Machine-learning estimates, not calculations

Task: estimate the ML-estimated r²SCAN+rVV10 result for BaGeO<sub>3</sub> (001) covered by TiSb<sub>2</sub> (110) (remark: this method failed a lab check: work of separation).
Answer: work of separation W<sub>sep</sub> 0.58 J m-2

Q: What does ML-estimated r²SCAN+rVV10 give for AlInP<sub>2</sub> (001) [zincblende (100)] covered by MnSb (10-10) (remark: this method failed a lab check: work of separation)?
A: The work of separation W<sub>sep</sub> is 1.12 J m-2.

Task: estimate the ML-estimated r²SCAN+rVV10 result for Pm-3m FeRh(111) on I4/mmm Ba2PbO4(110) (remark: this method failed a lab check: work of separation).
Answer: work of separation W<sub>sep</sub> 3.16 J m-2

Q: What does ML-estimated r²SCAN+rVV10 give for TiGe<sub>2</sub> (010) covered by CoPt (001)?
A: The work of separation W<sub>sep</sub> is 3.83 J m-2.

Task: estimate the ML-estimated r²SCAN+rVV10 result for Pt-terminated PtCoO<sub>2</sub> (0001) with a Cd (0001) overlayer (remark: this method has passed no lab check, and failed one on pairs that react).
Answer: work of separation W<sub>sep</sub> 3.38 J m-2

Task: estimate the ML-estimated r²SCAN+rVV10 result for R-3c LaCuO3(01-12) on Fm-3m ZrB12(100).
Answer: work of separation W<sub>sep</sub> 5.19 J m-2

Q: What does ML-estimated r²SCAN+rVV10 give for TiRu (110) covered by Ti<sub>5</sub>Si<sub>3</sub> (10-11)?
A: The work of separation W<sub>sep</sub> is 4.06 J m-2.

Task: estimate the ML-estimated r²SCAN+rVV10 result for SnSe (100) [Pnma] covered by RuAl<sub>2</sub> (001).
Answer: work of separation W<sub>sep</sub> 1.17 J m-2

Q: What does ML-estimated r²SCAN+rVV10 give for P4/mmm MnPt(110) on P4mm BaTiO3(110) (remark: this method failed a lab check: work of separation)?
A: The work of separation W<sub>sep</sub> is 1.47 J m-2.

Q: What does ML-estimated r²SCAN+rVV10 give for YPtSb (110) covered by Ni<sub>3</sub>Se<sub>2</sub> (01-12) (remark: this method failed a lab check: work of separation)?
A: The work of separation W<sub>sep</sub> is 1.25 J m-2.

Q: What does ML-estimated r²SCAN+rVV10 give for Zn (0001) covered by bcc W (111)?
A: The work of separation W<sub>sep</sub> is 3.38 J m-2.

Q: What does ML-estimated r²SCAN+rVV10 give for I4/mcm Nb5Si3(110) on P63/m Ti3Se4(10-10)?
A: The work of separation W<sub>sep</sub> is 1.93 J m-2.

Task: estimate the ML-estimated r²SCAN+rVV10 result for Ca<sub>5</sub>P<sub>3</sub>O<sub>12</sub>F (0001) covered by ZrIr<sub>3</sub> (111) (remark: this method failed a lab check: work of separation).
Answer: work of separation W<sub>sep</sub> 1.24 J m-2

Task: estimate the ML-estimated r²SCAN+rVV10 result for rhombohedral LaAlO<sub>3</sub> (01-12) covered by MoSi<sub>2</sub> (110) (remark: this method failed a lab check: work of separation).
Answer: work of separation W<sub>sep</sub> 1.47 J m-2

Task: estimate the ML-estimated r²SCAN+rVV10 result for Ge<sub>2</sub>ON<sub>2</sub> (110) covered by trigonal La<sub>2</sub>O<sub>3</sub> (01-11).
Answer: work of separation W<sub>sep</sub> 2.04 J m-2

Q: What does ML-estimated r²SCAN+rVV10 give for Fm-3m AcH2(111) on Pm-3m ZrRh3(111)?
A: The work of separation W<sub>sep</sub> is 2.59 J m-2.

Task: estimate the ML-estimated r²SCAN+rVV10 result for Ni<sub>3</sub>Sn<sub>4</sub> (20-1) covered by Tb (0001).
Answer: work of separation W<sub>sep</sub> 3.13 J m-2

Task: estimate the ML-estimated r²SCAN+rVV10 result for ferroelectric orthorhombic HfO<sub>2</sub> (100) covered by Mo<sub>3</sub>Te<sub>4</sub> (10-11) (remark: this method failed a lab check: work of separation).
Answer: work of separation W<sub>sep</sub> 0.72 J m-2

Q: What does ML-estimated r²SCAN+rVV10 give for Sr<sub>3</sub>BiN (110) covered by Nb<sub>4</sub>AlC<sub>3</sub> (0001) (remark: this method failed a lab check: work of separation)?
A: The work of separation W<sub>sep</sub> is 1.12 J m-2.

Task: estimate the ML-estimated r²SCAN+rVV10 result for PbSe (100) covered by Ba<sub>2</sub>CaWO<sub>6</sub> (110).
Answer: work of separation W<sub>sep</sub> 1.02 J m-2

Q: What does ML-estimated r²SCAN+rVV10 give for Fd-3m Fe3O4(111) on Cmcm CaTi2O4(010)?
A: The work of separation W<sub>sep</sub> is 2 J m-2.

Q: What does ML-estimated r²SCAN+rVV10 give for BiO<sub>2</sub> (111) covered by V<sub>3</sub>Si (110) (remark: this method failed a lab check: work of separation)?
A: The work of separation W<sub>sep</sub> is 6.94 J m-2.

Task: estimate the ML-estimated r²SCAN+rVV10 result for Hf<sub>2</sub>Te (001) covered by Ni<sub>3</sub>S<sub>2</sub> (21-31).
Answer: work of separation W<sub>sep</sub> 1.22 J m-2

Q: What does ML-estimated r²SCAN+rVV10 give for AlInAs<sub>2</sub> (100) [zincblende (110)] covered by Sr<sub>3</sub>SiO (100)?
A: The work of separation W<sub>sep</sub> is 0.94 J m-2.

Task: estimate the ML-estimated r²SCAN+rVV10 result for Cmce BaSiN2(010) on P-43m Cu3NbS4(110).
Answer: work of separation W<sub>sep</sub> 0.94 J m-2

Task: estimate the ML-estimated r²SCAN+rVV10 result for hexagonal CdS (11-20) covered by V<sub>3</sub>Si (110) (remark: this method failed a lab check: work of separation).
Answer: work of separation W<sub>sep</sub> 2.7 J m-2

Q: What does ML-estimated r²SCAN+rVV10 give for SrNb<sub>4</sub>O<sub>6</sub> (001) covered by In (101)?
A: The work of separation W<sub>sep</sub> is 0.9 J m-2.

Task: estimate the ML-estimated r²SCAN+rVV10 result for WN (10-10) covered by LaTe (100).
Answer: work of separation W<sub>sep</sub> 2.05 J m-2

Task: estimate the ML-estimated r²SCAN+rVV10 result for Pd<sub>4</sub>Se (001) covered by fcc Co (100).
Answer: work of separation W<sub>sep</sub> 3.37 J m-2

Q: What does ML-estimated r²SCAN+rVV10 give for Zr<sub>2</sub>InN (10-10) covered by Ta<sub>2</sub>Ni (211)?
A: The work of separation W<sub>sep</sub> is 2.68 J m-2.

Task: estimate the ML-estimated r²SCAN+rVV10 result for V-terminated V<sub>2</sub>AlC (0001) with a Ru (0001) overlayer (remark: this method has passed no lab check, and failed one on pairs that react).
Answer: work of separation W<sub>sep</sub> 6 J m-2

Q: What does ML-estimated r²SCAN+rVV10 give for Hf(0001) on ZrO2(101) (tetragonal zirconia structure) (remark: this method failed a lab check: a work of adhesion's change between two substrates)?
A: The work of separation W<sub>sep</sub> is 2.35 J m-2.